A fitted model's guesses (not simulated directly)

When PbHf0.75Sn0.25O3/AgSbO3 on SrTiO3(001) is calculated with an ML model of a dielectric-dependent hybrid with spin–orbit coupling (remark: this method failed a lab check), the valence-band edge of PbHf0.75Sn0.25O3 above that of AgSbO3 is 0.2 eV.
When K0.5Ag0.5Ta0.75Nb0.25O3/NaSbO3 on CaTiO3(001) is calculated with an ML model of a dielectric-dependent hybrid with spin–orbit coupling (remark: this method failed a lab check), the valence-band edge of K0.5Ag0.5Ta0.75Nb0.25O3 above that of NaSbO3 is 1.5 eV.